ML estimates for real and hypothetical materials (not calculations)

ML-DFT-r2SCAN run on manganese silicide (P2_13, #198), single Si ↔ Mn site swap, charge: 0 finished: formation energy of a close antisite pair = 2.74 eV
ML-DFT-HSE06 run on Sr2InSbO6 (P3m1, #156) finished: estimated band gap Eg = 3.15 eV
ML-HSE06+SOC run on Si0.15625Ge0.71875Sn0.125/In0.875Al0.0625Ga0.0625P on Ge(110) (remark: this method failed a lab check) finished: valence band lineup (Si0.15625Ge0.71875Sn0.125 measured from In0.875Al0.0625Ga0.0625P) = 0.97 eV
ML-DFT-HSE06 run on hibonite (CA6), (0001) surface plane, from the bulk band edges finished: ionization potential = 6.50 eV
ML-r²SCAN+rVV10 run on KH41C17IN5O11 (P-1, #2) finished: hole effective mass = 17.7 m0
ML-DFT-PBEsol run on Ta3W12MoSn24 (P-31m, #162) finished: bulk modulus K = 133 GPa
ML-r²SCAN+rVV10 run on Ag (001) deposited on ZrSi (111) (remark: this method failed a lab check) finished: interfacial work of separation = 2.11 J m-2
ML-DFT-r2SCAN run on Fr2VCu4O5 (I4_1/amd, #141), (103) surface plane, from the bulk band edges finished: ionization potential = 3.30 eV